Estimated by a model fitted to DFT

## Pm-3m NdZn(110) on I-4 Cu2ZnSnS4(100)
surrogate r2SCAN+rVV10 results
remark: this method failed a lab check: work of separation
work of separation W_sep: 2.3 J m-2

## cubic LaMg₂(100) on top of monoclinic Cu₂SiS₃(010)
surrogate r2SCAN+rVV10 results
remark: this method failed a lab check: work of separation
work of separation W_sep: 1.9 J m-2

## hexagonal TaSi₂(101̄0) on top of fcc Al(111)
surrogate r2SCAN+rVV10 results
work of separation W_sep: 2.85 J m-2

## monoclinic Pd₇Se₂(101̄) on top of cubic SrO(100)
surrogate r2SCAN+rVV10 results
remark: this method failed a lab check: work of separation
work of separation W_sep: 1.14 J m-2

## hexagonal SrAg₅(101̄0) on top of tetragonal TaO₂(110)
surrogate r2SCAN+rVV10 results
work of separation W_sep: 1.49 J m-2

## tetragonal Mo₂B(001) on top of orthorhombic CoB(210)
surrogate r2SCAN+rVV10 results
work of separation W_sep: 5.19 J m-2

## hexagonal YCu₅(0001) on top of orthorhombic CuTe(001)
surrogate r2SCAN+rVV10 results
work of separation W_sep: 1.44 J m-2

## tetragonal ZrH₂(112) on top of cubic Si(100)
surrogate r2SCAN+rVV10 results
remark: this method failed a lab check: work of separation
work of separation W_sep: 2 J m-2